A fitted model's guesses for materials that may not exist:

We ran ML-r2SCAN+rVV10 on a monoclinic CaGa₄O₇ (100)/tetragonal TeO₂ (101) junction (remark: this method failed a lab check) and found that its work of separation is 1.44 J/m².
When a marcasite-type CuSe₂ (010)/cementite-type Cr₃C (010) junction is calculated with ML-r2SCAN+rVV10 (remark: this method failed a lab check), the work of separation is 4.05 J/m².
We ran ML-r2SCAN+rVV10 on a rhombohedral Ti₈C₅ (011̄2)/B2 ErMg (100) junction (remark: this method failed a lab check) and found that its work of separation is 2.64 J/m².
We ran ML-r2SCAN+rVV10 on a tetragonal Hf₃Te₂ (001)/rhombohedral HgIn (101̄4) junction, fit 2 (remark: this method failed a lab check) and found that its work of separation is 0.51 J/m².
When a cubic GaAs (100)/orthorhombic SiSe₂ (010) junction is calculated with ML-r2SCAN+rVV10 (remark: this method failed a lab check), the work of separation is 0.28 J/m².
We ran ML-r2SCAN+rVV10 on Pm-3m ScAl3(110) on Amm2 KNbO3(010) (remark: this method failed a lab check) and found that its work of separation is 1.75 J/m².
We ran ML-r2SCAN+rVV10 on P-3m1 PtTe2(0001) on I41/a CaWO4(001) (remark: this method failed a lab check) and found that its work of separation is 0.31 J/m².
We ran ML-r2SCAN+rVV10 on P4/mmm MnIr(112) on P6/mmm YSi2(10-10) (remark: this method failed a lab check) and found that its work of separation is 4.24 J/m².
We ran ML-r2SCAN+rVV10 on a hexagonal Ti₅Si₃ (0001)/cubic CdSe (100) junction (remark: this method failed a lab check) and found that its work of separation is 2.40 J/m².
When R-3c Ni3C(01-12) on Cmce CoGe2(201) is calculated with ML-r2SCAN+rVV10 (remark: this method failed a lab check), the work of separation is 3.66 J/m².
We ran ML-r2SCAN+rVV10 on a hexagonal MoSe₂ (0001)/hexagonal Li₃P (101̄0) junction, fit 4 (remark: this method failed a lab check) and found that its work of separation is 0.38 J/m².
When a cubic ZnSe (110)/rhombohedral RbNdO₂ (101̄4) junction is calculated with ML-r2SCAN+rVV10 (remark: this method failed a lab check), the work of separation is 0.55 J/m².
We ran ML-r2SCAN+rVV10 on a δ-Ni₂Si (001)/hexagonal MoN (112̄0) junction (remark: this method failed a lab check) and found that its work of separation is 3.71 J/m².
When a hexagonal Sm (0001)/half-Heusler LiZnP (110) junction, fit 2 is calculated with ML-r2SCAN+rVV10 (remark: this method failed a lab check), the work of separation is 1.91 J/m².
When a c-BN (110)/orthorhombic Cu₃Ge (100) junction is calculated with ML-r2SCAN+rVV10 (remark: this method failed a lab check), the work of separation is 0.92 J/m².
When a tetragonal Sn (101)/cubic CoAl (100) junction is calculated with ML-r2SCAN+rVV10 (remark: this method failed a lab check), the work of separation is 3.96 J/m².
We ran ML-r2SCAN+rVV10 on I41/amd YSi2(001) on I-42d CuAlS2(110) (remark: this method failed a lab check) and found that its work of separation is 0.80 J/m².
When I41/amd MoB(001) on P4/nmm NaMgAs(001) is calculated with ML-r2SCAN+rVV10 (remark: this method failed a lab check), the work of separation is 0.77 J/m².
We ran ML-r2SCAN+rVV10 on a cubic BeS (110)/monoclinic Cu₂SiSe₃ (010) junction (remark: this method failed a lab check) and found that its work of separation is 0.67 J/m².
We ran ML-r2SCAN+rVV10 on Fm-3m LaP(100) on I41/amd HfSiO4(110) (remark: this method failed a lab check) and found that its work of separation is 0.62 J/m².
When F-43m BN(110) on C2/c Y2MoO6(010) is calculated with ML-r2SCAN+rVV10 (remark: this method failed a lab check), the work of separation is 1.49 J/m².
When a trigonal BeF₂ (101̄1)/tetragonal Ba₂TiSi₂O₈ (100) junction is calculated with ML-r2SCAN+rVV10 (remark: this method failed a lab check), the work of separation is 1.17 J/m².
We ran ML-r2SCAN+rVV10 on Im-3m Fe(111) on P312 SrGeTeO6(11-22) (remark: this method failed a lab check) and found that its work of separation is 2.56 J/m².
When P63/mmc Sr(0001) on I-43d Bi4Ge3O12(100) is calculated with ML-r2SCAN+rVV10 (remark: this method failed a lab check), the work of separation is 3.32 J/m².